Estimated by a model fitted to DFT

formula, symmetry, system, functional, remark, result
monoclinic HfO2, P21/c, Br_O-W_Hf complex, ML-predicted HSE06, -, energy gain upon Br_O(-1) + W_Hf(-1) → Br_O–W_Hf(-2) 1.45 eV
4H-SiC, -, nearest-neighbor pair of a Lu atom occupying a Si site and Be at a Si site, surrogate HSE06, shallow levels aren't counted, -2/-3 ionization level above the VBM 2.2 eV